SrZrxGe1−xO3 (x = 0.25)/KNbO3 heterojunction, (001) orientation, at the in-plane lattice constant of LaAlO3 by an ML model of a dielectric-dependent hybrid+SOC (remark: this method failed a lab check) => electron barrier from the first layer into the second layer -1.98 eV
BaSnO3/SrHfxTi1−xO3 (x = 0.25) heterojunction, (001) orientation, at the in-plane lattice constant of SrTiO3 by an ML model of a dielectric-dependent hybrid+SOC (remark: this method failed a lab check) => electron barrier from the first layer into the second layer 0.63 eV
NaSbO3/BaTiO3 heterojunction, (001) orientation, at the in-plane lattice constant of NdGaO3 by an ML model of a dielectric-dependent hybrid+SOC (remark: this method failed a lab check) => electron barrier from the first layer into the second layer 0.88 eV
LaAlxSc1−xO3 (x = 0.75)/AgTaxNb1−xO3 (x = 0.5) heterojunction, (001) orientation, at the in-plane lattice constant of SrTiO3 by an ML model of a dielectric-dependent hybrid+SOC (remark: this method failed a lab check) => electron barrier from the first layer into the second layer -2.68 eV
β-Al1.25Ga0.75O3/β-Al1.5Ga0.5O3 on β-Al0.75Ga1.25O3(010) by an ML model of a dielectric-dependent hybrid+SOC (remark: this method failed a lab check) => electron barrier from the first layer into the second layer 0.19 eV
β-AlInxGa1−xO3 (x = 0.25)/β-AlGaO3 heterojunction, (−201) orientation, at the in-plane lattice constant of β-Ga2O3 by an ML model of a dielectric-dependent hybrid+SOC (remark: this method failed a lab check) => electron barrier from the first layer into the second layer 0.18 eV
β-Al0.25In0.5Ga1.25O3/β-(InxGa1−x)2O3 (x = 0.25) heterojunction, (001) orientation, at the in-plane lattice constant of β-In0.25Ga1.75O3 by an ML model of a dielectric-dependent hybrid+SOC (remark: this method failed a lab check) => electron barrier from the first layer into the second layer -0.14 eV
β-Al1.25In0.5Ga0.25O3/β-(AlxGa1−x)2O3 (x = 0.25) heterojunction, (−201) orientation, at the in-plane lattice constant of β-AlIn0.25Ga0.75O3 by an ML model of a dielectric-dependent hybrid+SOC (remark: this method failed a lab check) => electron barrier from the first layer into the second layer -0.27 eV
β-AlInxGa1−xO3 (x = 0.25)/β-Al0.5In0.25Ga1.25O3 heterojunction, (001) orientation, at the in-plane lattice constant of β-Al1.25In0.25Ga0.5O3 by an ML model of a dielectric-dependent hybrid+SOC (remark: this method failed a lab check) => electron barrier from the first layer into the second layer -0.35 eV
PbZrxSn1−xO3 (x = 0.75)/LaScO3 heterojunction, (001) orientation, at the in-plane lattice constant of BiScO3 by an ML model of a dielectric-dependent hybrid+SOC (remark: this method failed a lab check) => electron barrier from the first layer into the second layer 2.14 eV
SrHfxSn1−xO3 (x = 0.5)/SrTiO3 heterojunction, (001) orientation, at the in-plane lattice constant of BaTiO3 by an ML model of a dielectric-dependent hybrid+SOC (remark: this method failed a lab check) => electron barrier from the first layer into the second layer -2.51 eV
SrHf0.5Sn0.5O3/SrZrO3 on Sr0.5Pb0.5Hf0.75Sn0.25O3(001) by an ML model of a dielectric-dependent hybrid+SOC (remark: this method failed a lab check) => electron barrier from the first layer into the second layer -0.67 eV
SrSnO3/KTaO3 on LaInO3(001) by an ML model of a dielectric-dependent hybrid+SOC (remark: this method failed a lab check) => electron barrier from the first layer into the second layer 0.04 eV
LaGaxIn1−xO3 (x = 0.75)/NaSbO3 heterojunction, (001) orientation, at the in-plane lattice constant of CaTiO3 by an ML model of a dielectric-dependent hybrid+SOC (remark: this method failed a lab check) => electron barrier from the first layer into the second layer -2.77 eV
KTaxNb1−xO3 (x = 0.25)/KTaxSb1−xO3 (x = 0.25) heterojunction, (001) orientation, at the in-plane lattice constant of SrTiO3 by an ML model of a dielectric-dependent hybrid+SOC (remark: this method failed a lab check) => electron barrier from the first layer into the second layer 0.00 eV
KNbO3/LaxBi1−xLuO3 (x = 0.5) heterojunction, (001) orientation, at the in-plane lattice constant of Ba0.5Pb0.5Zr0.25Sn0.75O3 by an ML model of a dielectric-dependent hybrid+SOC (remark: this method failed a lab check) => electron barrier from the first layer into the second layer 1.88 eV
SrTiO3/LaxY1−xScO3 (x = 0.5) heterojunction, (001) orientation, at the in-plane lattice constant of LaScO3 by an ML model of a dielectric-dependent hybrid+SOC (remark: this method failed a lab check) => electron barrier from the first layer into the second layer 2.53 eV
La0.5Y0.5ScO3/NaTa0.5Nb0.5O3 on BiGaO3(001) by an ML model of a dielectric-dependent hybrid+SOC (remark: this method failed a lab check) => electron barrier from the first layer into the second layer -2.71 eV
β-Ga2O3/β-Al0.25Ga1.75O3 on β-AlIn0.25Ga0.75O3(010) by an ML model of a dielectric-dependent hybrid+SOC (remark: this method failed a lab check) => electron barrier from the first layer into the second layer 0.25 eV
BaxPb1−xTiO3 (x = 0.5)/BiScO3 heterojunction, (001) orientation, at the in-plane lattice constant of Ba0.5Pb0.5TiO3 by an ML model of a dielectric-dependent hybrid+SOC (remark: this method failed a lab check) => electron barrier from the first layer into the second layer 1.10 eV
BaZrO3/Sr0.5Pb0.5Hf0.75Sn0.25O3 heterojunction, (001) orientation, at the in-plane lattice constant of PbZr0.5Ge0.5O3 by an ML model of a dielectric-dependent hybrid+SOC (remark: this method failed a lab check) => electron barrier from the first layer into the second layer 0.08 eV
SrHfxTi1−xO3 (x = 0.5)/BaxCa1−xTiO3 (x = 0.5) heterojunction, (001) orientation, at the in-plane lattice constant of LSAT by an ML model of a dielectric-dependent hybrid+SOC (remark: this method failed a lab check) => electron barrier from the first layer into the second layer -0.94 eV
LaGaxSc1−xO3 (x = 0.75)/Sr0.5Ca0.5Sn0.75Ge0.25O3 heterojunction, (001) orientation, at the in-plane lattice constant of SrTiO3 by an ML model of a dielectric-dependent hybrid+SOC (remark: this method failed a lab check) => electron barrier from the first layer into the second layer -2.58 eV
K0.5Ag0.5Nb0.5Sb0.5O3/KTaxNb1−xO3 (x = 0.75) heterojunction, (001) orientation, at the in-plane lattice constant of BaTiO3 by an ML model of a dielectric-dependent hybrid+SOC (remark: this method failed a lab check) => electron barrier from the first layer into the second layer -0.69 eV
β-Al0.25In0.5Ga1.25O3/β-Ga2O3 heterojunction, (001) orientation, at the in-plane lattice constant of β-Ga2O3 by an ML model of a dielectric-dependent hybrid+SOC (remark: this method failed a lab check) => electron barrier from the first layer into the second layer 0.20 eV
β-Al0.25Ga1.75O3/β-Al0.5In0.5GaO3 on β-AlIn0.25Ga0.75O3(001) by an ML model of a dielectric-dependent hybrid+SOC (remark: this method failed a lab check) => electron barrier from the first layer into the second layer -0.25 eV
La0.5Y0.5Al0.5In0.5O3/KxNa1−xTaO3 (x = 0.5) heterojunction, (001) orientation, at the in-plane lattice constant of Sr0.5Ca0.5ZrO3 by an ML model of a dielectric-dependent hybrid+SOC (remark: this method failed a lab check) => electron barrier from the first layer into the second layer -2.15 eV
Sr0.5Ca0.5HfO3/KNbO3 on BaZr0.75Ti0.25O3(001) by an ML model of a dielectric-dependent hybrid+SOC (remark: this method failed a lab check) => electron barrier from the first layer into the second layer -3.01 eV
SrxPb1−xSnO3 (x = 0.5)/KxNa1−xTaO3 (x = 0.5) heterojunction, (001) orientation, at the in-plane lattice constant of PrScO3 by an ML model of a dielectric-dependent hybrid+SOC (remark: this method failed a lab check) => electron barrier from the first layer into the second layer -0.09 eV
β-(AlxGa1−x)2O3 (x = 0.25)/β-AlInxGa1−xO3 (x = 0.5) heterojunction, (010) orientation, at the in-plane lattice constant of β-Al0.25In0.5Ga1.25O3 by an ML model of a dielectric-dependent hybrid+SOC (remark: this method failed a lab check) => electron barrier from the first layer into the second layer -0.26 eV
Ca0.5Pb0.5ZrO3/Ba0.5Ca0.5Zr0.75Ge0.25O3 on Ca0.5Pb0.5ZrO3(001) by an ML model of a dielectric-dependent hybrid+SOC (remark: this method failed a lab check) => electron barrier from the first layer into the second layer -0.11 eV
β-Al1.25In0.5Ga0.25O3/β-(AlxGa1−x)2O3 (x = 0.375) heterojunction, (010) orientation, at the in-plane lattice constant of β-Al1.25Ga0.75O3 by an ML model of a dielectric-dependent hybrid+SOC (remark: this method failed a lab check) => electron barrier from the first layer into the second layer 0.54 eV